However they are worded, all statements below give machine-learned estimates of the named method's results, not calculations or measurements. Some random noise has been added.

The dopant segregation energy obtained with ML-predicted r²SCAN for a single Pd interstitial at the interface between Ta and Ge(100) (remark: an idealized interface) is -2.6 eV.
For the Zr0.9Y0.1O1.95/Si(100) heterointerface hosting the Zr interstitial (remark: an idealized interface; a learned potential made the glass), ML-predicted r²SCAN gives the interfacial segregation energy (energy at the preferred interface site, taking the semiconductor interior as zero) as about -2.84 eV.
The ML-predicted r²SCAN number for the interfacial segregation energy (energy at the preferred interface site, taking the semiconductor interior as zero) of an extra Ru atom between lattice sites at the V3Ge (relaxed from COD 1538974)/SiGe(110) interface (remark: an idealized interface) is -1.8 eV.
As for the P_Si substitutional defect at the plane of contact between NiAs and SiGe(100) (remark: an idealized interface), the best-site segregation energy (interface minus semiconductor interior) with ML-predicted r²SCAN comes out at -1.34 eV.
